Machine-learning estimates, not calculations

ML-HSE06 run on beta-carborundum, N interstitial paired with Mg substituting for Si (N_i–Mg_Si) finished: complex binding energy ((Mg_Si–N_i)^{0} formed from Mg_Si^{-} + N_i^{+}, > 0 is attractive) = 2.2 eV